Compound & Symmetry & Case & Functional & Remark & Result \\
\hline
BeAcLaS$_{4}$ & Imma, #74 & - & ML-r²SCAN & - & enthalpy of formation -2.0 eV/atom \\
rhombohedral Bi$_{3}$Se$_{4}$(0001) grown on cubic ZnS(100), fit 2 & - & - & ML-r²SCAN+rVV10 & this method failed a lab check & work per unit area to separate the interface into two free surfaces 0.4 J/m² \\
uzonite (As$_{4}$S$_{5}$) & - & Te$_{\mathrm{As}}$ defect & an ML model of the study of a defect (r²SCAN+rVV10, against HSE06's band edges) & further charges may be stable & E$_{form}$ (mid-gap Fermi level, growth conditions favoring the defect) 1.1 eV \\
interface of Hg$_{0.125}$Zn$_{0.875}$S$_{0.5}$Te$_{0.5}$ with Si$_{1-x}$Ge$_{x}$ (x = 0.875), coherently strained to (001)-oriented ZnSe & - & - & ML-HSE06 with spin–orbit coupling & this method failed a lab check & valence band offset of Hg$_{0.125}$Zn$_{0.875}$S$_{0.5}$Te$_{0.5}$ with respect to Si$_{0.125}$Ge$_{0.875}$ -0.8 eV \\
NbB on InAlAs2(110) & - & - & ML-r²SCAN & - & interface energy per unit area 1.6 J/m² \\
interface of In$_{0.5}$Ga$_{0.5}$P$_{0.125}$Sb$_{0.875}$ with Al$_{x}$Ga$_{1-x}$Sb (x = 0.9375), coherently strained to (110)-oriented InP & - & - & ML-HSE06 with spin–orbit coupling & this method failed a lab check & valence band offset of In$_{0.5}$Ga$_{0.5}$P$_{0.125}$Sb$_{0.875}$ with respect to Al$_{0.9375}$Ga$_{0.0625}$Sb 0.4 eV \\
monolayer MoSSe (S side down) on In(101) & - & - & ML-r²SCAN+rVV10 & - & rigid work of separation 0.5 J/m² \\
1L-PbI$_{2}$ supported on In(001) & - & - & ML-r²SCAN+rVV10 with HSE06 band edges & this method failed a lab check & n-SBH -0.2 eV \\
interface of PbTiO$_{3}$ with AgTaO$_{3}$, coherently strained to (001)-oriented NaNbO$_{3}$ & - & - & an ML model of a dielectric-dependent hybrid with spin–orbit coupling & this method failed a lab check & conduction band offset of AgTaO$_{3}$ with respect to PbTiO$_{3}$ 0.3 eV \\
a-Si–Ba–O–N (26.7 at.% Si, 15 at.% Ba, 37.9 at.% O and 20.4 at.% N) & - & - & ML-r²SCAN & a learned potential made the glass & static dielectric constant 11 \\
hexagonal InGaO$_{3}$(0001) grown on tetragonal HfSiO$_{4}$(100) & - & - & ML-r²SCAN+rVV10 & this method failed a lab check & work per unit area to separate the interface into two free surfaces 1.4 J/m² \\
Ti alloyed with F (T = 550 K) & - & - & ML-r²SCAN & - & grain boundary segregation free energy -0.2 eV \\